- Sn3Ta6Ge4O26 [P-62m, No. 189], 300 K: ML-DFT-r2SCAN thermal diffusivity α (lattice only) 0.62 mm²/s